These calculated values have been blurred a little, so none is exact

Calculations on the v(O)–v(Al) complex in alpha-alumina in R3̄c with approximate HSE (remark: v_Al can rearrange into a lower defect) yield an E_b for neutral defects (positive = bound) of 7.79 eV.

Calculations on the Oᵢ–Sn(Si) complex in α-quartz silica with approximate HSE yield a (+1/+2) double donor level above the valence band of 0.05 eV.

Calculations on diffusion of interstitial Cl in diamond-cubic silicon in Fd3̄m (singly positive) with approximate HSE (remark: The program warned of excitonic_instability at the lowest form or on the highest hop, so an electronic state may not be the lowest; At the highest saddle the closed shell isn't the lowest electronic state) yield a barrier to long-range migration in three dimensions of 1.9 eV.

With approximate HSE, we obtain for the Ta(Hf)–Al(Hf) complex in ordered Hf₀.₅Zr₀.₅O₂ in Pc (atomically ordered alloy) an E_b for E_F = E_v + E_g/2 (positive = bound) of 0.47 eV.

With approximate r²SCAN, we obtain for diffusion of Al-site Ge via Al vacancies in zinc blende aluminum arsenide in F4̄3m (doubly negative) a barrier to long-range migration in three dimensions of 2.28 eV.

Calculations on the Ti(Si)–F(C) complex in 4H-silicon carbide in P6₃mc with approximate HSE yield a (+1/+3) transition level below the conduction band of 2.06 eV.

Calculations on the Fᵢ–Mg(Zr) complex in monoclinic zirconia in P2₁/c with approximate HSE (remark: Mg_Zr–F_i(-1) can rearrange into a lower defect; Mg_Zr–F_i can rearrange into a lower defect; the host may rearrange around F_i(0); F_i can rearrange into a lower defect) yield an E_b for neutral defects (positive = bound) of 0.68 eV.

With approximate r²SCAN, we obtain for As migration by the interstitial mechanism in BN in F-43m (zinc-blende, charge +5) (remark: In r2SCAN a form with the displaced host atom further from the guest, or the host further rearranged, lies up to 1.0 eV below the lowest compact form) a barrier to long-range migration in three dimensions of 7.08 eV.

Calculations on diffusion of interstitial Fe in bixbyite yttrium oxide in Ia3̄ (net charge 0, unpaired electrons: 2) with approximate HSE yield a barrier to long-range migration in three dimensions of 1.21 eV.

Calculations on the v(Hf)–Zr(Hf) complex in polar orthorhombic hafnium oxide in Pca2₁ with approximate HSE (remark: Zr_Hf–v_Hf(-4) may not be converged; Zr_Hf–v_Hf can rearrange into a lower defect; v_Hf(-4) may not be converged; v_Hf can rearrange into a lower defect) yield an E_b for n-type limit, E_F = E_c (positive = bound) of -0.37 eV.

Calculations on diffusion of interstitial Zn in rock salt magnesium oxide in Fm3̄m (doubly positive) with approximate HSE yield a barrier to long-range migration in three dimensions of 1.09 eV.

Calculations on the Ca(Ga)–C(N) complex in wurtzite gallium nitride in P6₃mc with approximate HSE (remark: C_N–Ca_Ga(+4) may not be converged) yield a (+2/+4) transition level below the conduction band of 2.43 eV.

Calculations on In on Cd's site next to In on Cd's site in zinc-blende CdTe in F-43m with approximate HSE yield an E_b for p-type limit, E_F = E_v (positive = bound) of -0.08 eV.

Calculations on diffusion of interstitial Si in diamond-cubic carbon in Fd3̄m (net charge 0, unpaired electrons: 2) with approximate HSE (remark: If the spin changes on the way, to 0 unpaired electrons, the barrier in r2SCAN could be as low as 4.75 eV; If the spin changes on the way, to 0 unpaired electrons, the barrier in HSE06 could be as low as 4.83 eV, or lower if opposite spins part) yield a barrier to long-range migration in three dimensions of 6.38 eV.

Calculations on diffusion of interstitial Cr in β-gallium oxide in C2/m (triply positive, unpaired electrons: 3) with approximate r²SCAN (remark: In r2SCAN a form with the displaced host atom further from the guest, or the host further rearranged, lies up to 0.3 eV below the lowest compact form; By the program's test, r2SCAN's top is a crossing of two electronic states, and not a smooth saddle) yield a [0 0 1] migration barrier of 2.03 eV.

Calculations on the Hᵢ–Nb(Mo) complex in molybdenite (molybdenum disulfide) in P6₃/mmc with approximate HSE yield an E_b for Nb(Mo)′ + Hᵢ• ⇌ (Nb(Mo)-Hᵢ)× (positive = bound) of 0.33 eV.

With approximate HSE, we obtain for the Zn(Ga)–Zn(Ga) complex in zinc blende gallium arsenide in F4̄3m an E_b for Zn(Ga)′ + Zn(Ga)′ ⇌ (Zn(Ga)-Zn(Ga))′′ (positive = bound) of -0.61 eV.

With approximate HSE, we obtain for the Hᵢ–N(O) complex in rutile tin dioxide in P4₂/mnm a (+1/+2) double donor level above the valence band of 1.08 eV.

Calculations on the Ge(Si)–C(Si) complex in beta-silicon nitride with approximate HSE (remark: the host may rearrange around C_Si–Ge_Si(-4); some electrons of C_Si–Ge_Si(-4) may be the host's own; C_Si–Ge_Si(-4) may not be converged) yield a (−4/−2) transition level above the valence band of 4.94 eV.

With approximate HSE, we obtain for diffusion of N-site S via N vacancies in orthorhombic disilicon dinitride oxide in Cmc2₁ (doubly positive) (remark: At the highest saddle the closed shell isn't the lowest electronic state) a [0 0 1] migration barrier of 4.76 eV.

With approximate HSE, we obtain for the v(Si)–C(Si) complex in zinc blende Si₀.₅Ge₀.₅ (atomically ordered alloy) (remark: C_Si–v_Si(-2) can rearrange into a lower defect; C_Si–v_Si can rearrange into a lower defect) a (−2/−1) double acceptor level above the valence band of 0.65 eV.

Calculations on diffusion of P-site Se via P vacancies in zinc blende indium phosphide in F4̄3m (doubly positive) with approximate HSE (remark: The guest and the vacancy have formal charges of one sign, so they may repel, and be kept together only by the definition) yield a barrier to long-range migration in three dimensions of 2.47 eV.

With approximate r²SCAN, we obtain for diffusion of Ge-site La via Ge vacancies in rutile germanium dioxide in P4₂/mnm (net charge -5) a [0 0 1] migration barrier of 2.3 eV.